Within an ML model of the study of adsorption in HSE06 (starting from r2SCAN's structures), the Au2InSn (10-1) surface (space group Pm) is found to have a HSE06-calculated hydrogen adsorption energy ΔE_H of 0.19 eV.
Within ML-r2SCAN+rVV10, amorphous Ge16Ga9Te49S26 (remark: a learned potential made the glass) is found to have a formation energy per atom of -0.16 eV atom⁻¹.
Within ML-DD-RSH-CAM, the point defect v(F) in Li15Y2Sc3F30 (space group Pccn) (remark: further charges may be stable) is found to have a (−1/0) charge transition level above the VBM of 9.34 eV.
A neutral Zn vacancy in Zn4Te3S (space group Pmm2) (Zn-rich) was studied in ML-r2SCAN+rVV10, where its formation energy E_f equals 2.33 eV.